Al(001)–LiNbO3(11−20) interface
functional: ML-r²SCAN+rVV10
remark: this method failed a lab check
work of separation: 1.15 J/m²

MoSi2 on F-terminated diamond(111)
functional: ML-DFT-r2SCAN
interface energy: -3.36 J/m²

AlP2O2N3 (space group Pbam, #55), (010) surface plane
functional: ML-DFT-r2SCAN
surface energy: 1.15 J/m²

monolayer SnS2/Ru(0001) interface
functional: ML-r²SCAN+rVV10
unrelaxed work of separation: 6.29 J/m²

CoNbO4 (space group I4_1md, #109), neutral V_O center, oxygen chemical potential at its upper limit
functional: ML-DFT-r2SCAN
formation energy: 3.01 eV

LiInO2 (space group R-3m), at 300 K
functional: ML-DFT-r2SCAN
isotopically pure lattice thermal conductivity: 4.4 W/(m K)

AlN(10-10) contacted by C49-TiSi2
functional: ML-DFT-r2SCAN
interface energy: 2.07 J/m²

niobium disilicide (space group P6_222, #180), Si and Nb on each other's sites, charge: 0
functional: ML-DFT-r2SCAN
energy to exchange two nearby atoms: 4.93 eV

Zn7GaCo24 (space group P-1, #2), (001) surface plane
functional: ML-DFT-r2SCAN
surface energy: 1.67 J/m²

SrMg2Cd3 (space group P6/mmm, #191), (11-22) surface plane
functional: ML-DFT-r2SCAN
work function: 3.42 eV

Si2Se (space group P2/c), at 300 K
functional: ML-DFT-r2SCAN
isotopically pure lattice thermal conductivity: 14.5 W/(m K)

InxGa1−xAs (x = 0.625)/InxAl1−xP (x = 0.5) interface, coherently strained to (001)-oriented GaAs
functional: ML-HSE06 + SOC
remark: this method failed a lab check
electron barrier from the first layer into the second: 0.63 eV

Si15H17NO3 (space group I-42d, #122)
functional: ML-r²SCAN+rVV10
mean electron effective mass: 1.95 electron masses

film of cubic Xe(110) on tetragonal Ba2ZnN2(110)
functional: ML-r²SCAN+rVV10
remark: this method failed a lab check
work of separation: 0.17 J/m²

Be4Zn2Se3O3 (space group P-62c, #190)
functional: ML-DFT-r2SCAN
mean electron effective mass: 0.30 electron masses

film of cubic TiW(100) [bcc (100)] on rhombohedral Sb(01-15)
functional: ML-r²SCAN+rVV10
remark: this method failed a lab check
work of separation: 2.72 J/m²

CaZr4As6 (space group Cmcm)
functional: ML-r²SCAN, quasi-harmonic to first order
mean linear thermal expansion at 300 K by r2SCAN: 10.7 10⁻⁶/K

GaSi2Ge3Bi4Pd6 (space group Pmmn, #59), (011) surface plane
functional: ML-DFT-r2SCAN
work function: 4.43 eV

NaRhSn (space group Pnma, #62), (210) surface plane
functional: ML-DFT-r2SCAN
surface energy: 0.77 J/m²

BiScF6 (space group R-3, #148), (11-20) surface plane, from the bulk band edges
functional: ML-DFT-HSE06
ionization potential: 9.31 eV

ScCo3B2 (space group P6/mmm), (0001) surface
functional: ML-DFT-r2SCAN
surface energy: 2.90 J/m²

amorphous Sb90Ta10 oxynitride with 5% N
functional: ML-DFT-HSE06
remark: a learned potential made the glass
estimated gap with tail states: 3.10 eV

CaTi2N14S4 (space group P-1, #2), (100) surface plane
functional: ML-DFT-r2SCAN
surface energy: 0.16 J/m²

NaZn4Pd2AuO8 (space group Pmmm, #47), temperature: 300
functional: ML-DFT-r2SCAN
mean lattice thermal conductivity with one isotope of each element at 300 K by the Boltzmann equation in r2SCAN: 17.9 W/(m K)